Machine-learning estimates, not calculations

[ML-HSE06] rhombohedral LaAlO3, Nb substituting for La paired with a Fe interstitial (remark: shallow levels aren't counted): energy of the +4/+3 transition above the valence band top = 2.06 eV
[ML-estimated HSE06] wurtzite GaN, Cu_Ga substitution next to I replacing a N atom (remark: shallow levels aren't counted): thermodynamic +1/0 level above the valence band = 0.82 eV
[ML-HSE06] diamond cubic Si (space group Fd-3m), complex of S at a Si site and a Mn interstitial (remark: shallow levels aren't counted): ε(+2/+1) referenced to the valence band edge = 0.12 eV
[surrogate HSE06] wurtzite AlN, Li_Al-N_i complex (remark: shallow levels aren't counted): transition level above valence band (0/-1) = 1.96 eV
[surrogate HSE06] monoclinic HfO2 (space group P21/c), Nb on Hf's site next to W on Hf's site (remark: shallow levels aren't counted): transition level above valence band (-1/-2) = 5.1 eV
[estimated HSE06] monoclinic Ga2O3, I_O-H_i pair (remark: shallow levels aren't counted): (+2/0) level measured from the valence band maximum = 4.16 eV
[surrogate HSE06] zinc-blende GaAs (space group F-43m), single Ga vacancy as a nearest neighbour of Cl substituting for As (remark: shallow levels aren't counted): transition level above valence band (+1/0) = 0.1 eV
[estimated HSE06] zinc-blende InP (space group F-43m), first-neighbour pair formed by the P-on-In substitution and a single F atom replacing P (remark: shallow levels aren't counted): ε(+2/+1) − E_V = 0.97 eV